The following values are all machine-learning estimates of the named functional's results, rather than calculations or measurements. Some random noise has been added.

According to ML-predicted r2SCAN, the dopant segregation energy (best interface site relative to the semiconductor interior, negative if the interface is preferred) for an interstitial B atom at the boundary between Si(111) and a film of ZrPt3 (relaxed from COD 1522858) (remark: an idealized interface) equals about -2.8 eV.
ML-predicted r2SCAN predicts the segregation energy for Bi occupying one Si site at the interface that Si(110) forms with Y (remark: an idealized interface) to be -1.8 eV.
Note that the ML-predicted r2SCAN segregation energy (energy change on moving the dopant from inside the semiconductor to its most stable interface site) for Lu on Si(110) with Bi at a site normally held by Si at the interface (remark: an idealized interface) is about -1.46 eV.
For a substitutional Al atom at the interface that Si(111) forms with ScNi2Ga (relaxed from COD 1523490) (remark: an idealized interface), the segregation energy (negative when the best interface site is more stable than a site inside the semiconductor) expected from ML-predicted r2SCAN is -1.33 eV.
If you need the dopant segregation energy (positive if the dopant prefers the semiconductor interior to every interface site) for Zn on a host lattice site in the interfacial region of Gd3Si5/Ge(111) (remark: an idealized interface), ML-predicted r2SCAN gives about -0.6 eV.
Checked the ML-predicted r2SCAN segregation energy (dopant energy at the best interface site minus that inside the semiconductor) for Zn occupying one Si site at the interface of Si(110) with an overlayer of BaGe6 (remark: an idealized interface) and got -1.2 eV.
The ML-predicted r2SCAN result for the interface segregation energy (lowest-energy interface site minus semiconductor bulk site) of S substituting for Ge at the Ge(110) face beneath a layer of MoSi2 (remark: an idealized interface) is about -2.51 eV.
At the ML-predicted r2SCAN level, the segregation energy (final minus initial energy as the dopant leaves the semiconductor interior for the best interface site) for Ge substituting for Si at the interface of Sc5Si3 on Si(111) (remark: an idealized interface) is -0.28 eV.
For Li at an interstitial site in the interfacial region of amorphous Sc0.9Al0.1O1.5/Si(001) (remark: an idealized interface; a learned potential made the glass), ML-predicted r2SCAN gives the best-site segregation energy (interface minus semiconductor interior) as about -2.0 eV.
[ML-predicted r2SCAN] The segregation energy per atom (most stable interface position minus a position inside the semiconductor) for Zn at an interstitial site placed at the In-on-SiGe(001) interface (remark: an idealized interface) is -2.31 eV.
The segregation energy (energy change on moving the dopant from inside the semiconductor to its most stable interface site) for a single B atom replacing Ge at the Ge(111) face beneath a layer of Sn (remark: an idealized interface), according to ML-predicted r2SCAN, is about -0.2 eV.
For substitutional As on the Ge site at the interface that Ge(111) forms with Ni3Si (remark: an idealized interface), ML-predicted r2SCAN gives the interfacial dopant segregation energy as -1.2 eV.
[ML-predicted r2SCAN] The segregation energy per atom (most stable interface position minus a position inside the semiconductor) for a single Ga atom replacing Si at the buried interface of Ti3Cu4-covered Si(001) (remark: an idealized interface) is -0.8 eV.
Result for an interstitial Li atom at the interface that Si(001) forms with ZrGe (FeB type) (remark: an idealized interface), ML-predicted r2SCAN level, best-site segregation energy (interface minus semiconductor interior): -1.2 eV.
Method: ML-predicted r2SCAN; property: segregation energy (energy change on moving the dopant from inside the semiconductor to its most stable interface site); structure: the Cu interstitial at the interface of SiGe(001) with an overlayer of amorphous La0.6Sc0.4O1.5 (remark: an idealized interface; a learned potential made the glass); value: -1.0 eV.
Based on ML-predicted r2SCAN, the solute segregation energy (energy with the dopant at its preferred interface site less that with it in the semiconductor) for interstitial Fe at an interface site in the ZrC/Si(110) stack (remark: an idealized interface) is estimated at -1.6 eV.
